Approximate values from a learned model for known or invented materials:

According to ML-r2SCAN with HSE06 band edges, antisite sulfur on the magnesium sublattice (S_Mg) in LiSrMgGaS4 (I-4) (remark: further charges may be stable) has a transition level above valence band (+1/0) of 0.97 eV.
At the ML-hybrid DFT (HSE06) level, H vacancy in C22H14Cl2F4N6O2Zn (C2) (remark: further charges may be stable) shows a transition level above valence band (+1/0) of 1.54 eV.